# Approximate values from a learned model for possibly hypothetical materials

## YFeN2 (space group Amm2, No. 38)
ML-r2SCAN results
minimum plasma energy ħω_p: 0.8 eV